Surrogate-model predictions

Within ML-hybrid DFT (HSE06), the Cd_Ga-Ni_Ga associate in wurtzite GaN (remark: shallow levels aren't counted) is found to have a charge-state transition level (0/-) referenced to the VBM of 0.76 eV.